Surrogate-model predictions for materials that may not exist:

an ML model of a learned potential run on amorphous gallium-arsenic-antimony-selenium (7 at.% Ga, 8 at.% As, 15 at.% Sb and 70 at.% Se) finished: density = 4.75 g/cm³
ML-DFT-r2SCAN run on AgIrTaO5(20-3) surface [#2] finished: surface energy = 1.08 J/m2
ML-DFT-r2SCAN run on CrPd9Au2 [#123] finished: bulk modulus = 174 GPa
ML-r2SCAN+D3 run on amorphous Ge25Te75 (remark: a learned potential made the glass) finished: formation energy = 0.08 eV/atom
ML-DFT-r2SCAN run on a-SiO2/a-HfO2 heterostructure with a ternary oxide interlayer of 50 cation% In and 50 cation% Sc (remark: a learned potential made the glass; this method failed a lab check; the HfO2 is largely crystalline) finished: threshold shift = -0.121 V
ML-DFT-r2SCAN run on YSc2Sn3I10Cl5 [P21], (001) surface finished: ionization potential = 6.64 eV
ML-r2SCAN+rVV10 run on CsMgTeBr [#111] finished: hole mass = 1.30 m_e
ML-r2SCAN+rVV10 run on amorphous La96Ga4 oxide (remark: a learned potential made the glass) finished: density = 6.17 g/cm³
ML-r2SCAN+rVV10 run on K2Hf2Te [#69] finished: formation energy = -0.37 eV/atom
ML-DFT-r2SCAN run on amorphous iron-cobalt-phosphorus (55 at.% Fe, 28 at.% Co and 17 at.% P) (remark: a learned potential made the glass) finished: density = 7.54 g/cm³
ML-DFT-r2SCAN run on ScHf2ZrC4 [#10] finished: formation energy = -0.87 eV/atom
ML-r2SCAN+U run on GdNiO3(112) surface [#2] finished: surface energy = 1.29 J/m2
an ML model of the study of a defect (r2SCAN, against HSE06's band edges, with one trapped carrier's self-interaction removed) run on corundum-type Mg4Nb2O9, Cs interstitial (remark: further charges may be stable) finished: defect's formation energy in mid-gap, under the growth that favours it = 5.46 eV
ML-DFT-r2SCAN run on Nb3Sn/c-BN(110) metal-semiconductor junction finished: interface energy = 3.40 J/m²
ML-r2SCAN with HSE06 band edges run on Rh2Sn on InAlP2(110) (remark: this method failed a lab check) finished: electron barrier = 1.14 eV
ML-HSE06 + spin-orbit coupling run on InP/Ga0.4375Al0.5625As heterojunction, pseudomorphic on In0.1875Al0.8125As(001) (remark: this method failed a lab check) finished: electron barrier from the first layer into the second = 0.51 eV